La5RuIn2 (space group Pbam) by ML-DFT-r2SCAN -> states at Fermi level 0.93 per eV per atom
Sc3Ga2 (space group I-42d) by ML-DFT-r2SCAN -> states at Fermi level 0.423 per eV per atom